The following values are all machine-learning estimates of the named functional's results, rather than calculations or measurements. Some random noise has been added.

Based on ML-predicted r2SCAN, the dopant segregation energy (best interface site relative to the semiconductor interior, negative if the interface is preferred) for one N atom in place of a host Si atom at the Si(001) face beneath a layer of Nb2Se (remark: an idealized interface) is estimated at about -1.8 eV.
With the ML-predicted r2SCAN functional, the bulk-to-interface transfer energy (dopant energy at the best interface site minus that in the semiconductor) for P at a site normally held by Si at the interface between Ni3Sn4 and Si(111) (remark: an idealized interface) works out to -1.1 eV.
Note on Hf3Ge2 on Si(001) with interstitial vanadium at the interface (remark: an idealized interface): energy of segregation (dopant at the optimal interface site minus dopant in the semiconductor) with ML-predicted r2SCAN is -2.06 eV.
The ML-predicted r2SCAN segregation energy (energy change on moving the dopant from inside the semiconductor to its most stable interface site) for C on the Si sublattice located at the Si(001)/HfGe boundary (remark: an idealized interface) is -1.07 eV.
